- Zn2RuLa4 in C2/m: ML-r²SCAN cohesive energy with spin-orbit coupling 3.74 eV/atom
- WN3 in Cmcm: ML-r²SCAN cohesive energy with spin-orbit coupling 5.64 eV/atom
- Ti16SiPt4Rh in I-42m: ML-r²SCAN cohesive energy with spin-orbit coupling 5.45 eV/atom
- Cr2KTe4 in Pm: ML-r²SCAN cohesive energy with spin-orbit coupling 2.87 eV/atom
- Y2RuIr3 in R-3m: ML-r²SCAN cohesive energy with spin-orbit coupling 6.32 eV/atom
- GeS in Cmc21: ML-r²SCAN+rVV10 cohesive energy with spin-orbit coupling 3.76 eV/atom
- SrZr4CoB2Ir2 in I-4m2: ML-r²SCAN cohesive energy with spin-orbit coupling 5.99 eV/atom
- Cs3PbCd2Cl9 in C2/c: ML-r²SCAN cohesive energy with spin-orbit coupling 2.91 eV/atom
- Li2InIO6 in R3: ML-r²SCAN cohesive energy with spin-orbit coupling 3.73 eV/atom
- NbHfY2Si2 in P-4m2: ML-r²SCAN cohesive energy with spin-orbit coupling 5.68 eV/atom
- PdSn2Rb3O4 in P4/mmm: ML-r²SCAN+rVV10 cohesive energy with spin-orbit coupling 3.92 eV/atom
- RuCuCl6 in C2/m: ML-r²SCAN+rVV10 cohesive energy with spin-orbit coupling 3.10 eV/atom